Estimates, from a fitted model

# ML-estimated elastic constant C12 [gigapascals]; ML-estimated formation enthalpy [eV per atom]; ML-estimated Debye temperature [kelvin]
MnSc2O4 140 -3.40 576
Fe0.8Mn0.2 (Fm-3m) 110 0.01 439
LaCu 39 -0.15 170
Li2DyI2Br3 12 -1.78 144
Ge0.6Sn0.4 37 0.02 278
Mn4SiCu2Co 78 -0.19 399
HoNi2B2Se 100 -0.74 378
HoH3Bi4Ge4O13 40 -1.63 274
Ge4Au9 100 0.01 154
Hg4OCl6 22 -0.72 117
Na2NiC3O7 38 -1.59 413
Al4Ga3As3P4 50 -0.60 411
NbW2HO7 130 -2.15 447
AlC3F15 4.7 -2.39 261
WSe 50 -0.35 188
HfNi3O5 140 -2.08 508
Ni0.9Cr0.1 140 -0.01 463
Cs3Os2Cl11 8 -1.38 126
SrZnFeAsO6 (R-3c) 80 -2.06 419
Pr0.62MgSc0.38GaO4 110 -3.09 536
La0.45Gd0.55 23 -0.06 154
Cd0.79Pd0.21 53 -0.24 205
Ti3Al2(GeO4)3 100 -2.71 531
Hg2.925Ca0.081Mg0.069Al1.9Ge2.97Si0.03O12 100 -1.91 378